Machine-learning estimates for materials that may not exist (not calculations)

We ran ML-r2SCAN+rVV10 on orthorhombic Sr2MgPAs in #36 and found that its dE_g/dP is -30 meV/GPa.
When langasite-type La3Ga5ZrO14 is calculated with ML-DFT (r2SCAN), the dE_g/dP is 36 meV/GPa.
When orthorhombic Rb4Zn5Cu6Ge5Se20 in #31 is calculated with ML-DFT (r2SCAN), the dE_g/dP is 60 meV/GPa.
We ran ML-r2SCAN+rVV10 on triclinic C4H6Cl2N2OP in #2 and found that its dE_g/dP is -71 meV/GPa.
When trigonal Zr(HFeO3)2 in #164 is calculated with ML-r2SCAN+rVV10, the dE_g/dP is -5 meV/GPa.
We ran ML-DFT (r2SCAN) on Ag2Zn2O5 in Pna21 and found that its dE_g/dP is 2 meV/GPa.
We ran ML-DFT (r2SCAN) on Sc2O2S in P63/mmc and found that its dE_g/dP is 9 meV/GPa.
When tetragonal Ag2ZnO4 in #88 is calculated with ML-DFT (r2SCAN), the dE_g/dP is 7 meV/GPa.
When Zn3Br2Cl4O18 in P21 is calculated with ML-DFT (r2SCAN), the dE_g/dP is 17 meV/GPa.
We ran ML-DFT (r2SCAN) on Cs2VOF5 in I4mm and found that its dE_g/dP is 1 meV/GPa.
We ran ML-DFT (r2SCAN) on C7H4OBr2 in P21/m and found that its dE_g/dP is -113 meV/GPa.
When Li4Ga3Cu3O12Br in P-43n is calculated with ML-DFT (r2SCAN), the dE_g/dP is 6 meV/GPa.
When TiOF2 in Pbcm is calculated with ML-r2SCAN+rVV10, the dE_g/dP is 13 meV/GPa.
We ran ML-DFT (r2SCAN) on orthorhombic Zn2Sb2O7 in #74 and found that its dE_g/dP is 39 meV/GPa.
We ran ML-DFT (r2SCAN) on monoclinic CsLiLa3Yb3SO13 in #14 and found that its dE_g/dP is 9 meV/GPa.
We ran ML-r2SCAN+U on triclinic Sr2Mn(SeO3)3 in #2 and found that its dE_g/dP is -55 meV/GPa.
We ran ML-DFT (r2SCAN) on tetragonal Cs2AlTi2BO8 in #107 and found that its dE_g/dP is 22 meV/GPa.
When rhombohedral Ca3Fe2Ti3O12 in #166 is calculated with ML-r2SCAN+U, the dE_g/dP is 4 meV/GPa.
When K2SiP2O7 in P-421m is calculated with ML-r2SCAN+U, the dE_g/dP is 102 meV/GPa.
When monoclinic K3LiTa4Sn4O20 in #9 is calculated with ML-r2SCAN+rVV10, the dE_g/dP is 45 meV/GPa.
We ran ML-DFT (r2SCAN) on rhombohedral BaGeAuF6 in #166 and found that its dE_g/dP is 3 meV/GPa.
When Ca3Mg2Cu2As4 in P-3m1 is calculated with ML-r2SCAN+rVV10, the dE_g/dP is -11 meV/GPa.
When cubic Hg3S2Cl2 in #199 is calculated with ML-r2SCAN+rVV10, the dE_g/dP is -1 meV/GPa.